{"compound": "Ac3BSe6", "space_group": "Cmc21", "method": "ML-r2SCAN", "estimated band gap [eV]": 2.05}
{"compound": "W₅GaB₁₈", "space_group": "No. 156", "method": "ML-r2SCAN", "bulk modulus B [GPa]": 266}
{"compound": "ZrNi2Ga on AlGaSb2(001)", "method": "ML-r2SCAN with HSE06 band edges", "remark": "this method failed a lab check", "Ec − EF at the interface [eV]": 0.37}
{"compound": "film of YGe on 6H-SiC(0001)", "method": "ML-r2SCAN", "interface energy E_int [J m⁻²]": 1.85}
{"compound": "a-ZrO₂ covered by crystalline Ti₃ZrC₄", "method": "ML-r2SCAN", "remark": "a learned potential made the glass", "rigid work of separation [J m⁻²]": 2.10}
{"compound": "MoZn₅Al₈", "space_group": "No. 119", "method": "ML-r2SCAN", "shear modulus [GPa]": 58}
{"compound": "Al₄Ge₃O₁₂", "space_group": "No. 18", "method": "ML-r2SCAN", "average electron effective mass [m₀]": 0.39}
{"compound": "BeAu on Si(111)", "method": "ML-r2SCAN with HSE06 band edges", "remark": "this method failed a lab check", "Ec − EF at the interface [eV]": 0.70}
{"compound": "(001) CaTa₂Fe₃ surface", "space_group": "No. 123", "method": "ML-r2SCAN", "γ_surf [J m⁻²]": 0.88}
{"compound": "Ho(RuO₃)Cl", "space_group": "No. 62", "method": "ML-r2SCAN", "εs": 12.5}
{"compound": "β-(AlₓGa₁₋ₓ)₂O₃ (x = 0.25)/β-Al₀.₅In₀.₂₅Ga₁.₂₅O₃ interface on a (010) β-In₀.₂₅Ga₁.₇₅O₃ substrate", "method": "an ML model of a dielectric-dependent hybrid + SOC", "remark": "this method failed a lab check", "valence-band offset (β-Al₀.₅Ga₁.₅O₃ minus β-Al₀.₅In₀.₂₅Ga₁.₂₅O₃) [eV]": 0.00}
{"compound": "a-Nb₀.₃₉Bi₀.₃₄P₀.₂₇O₂.₁₆", "method": "ML-r2SCAN", "remark": "a learned potential made the glass", "total dielectric constant (electronic + ionic)": 20.0}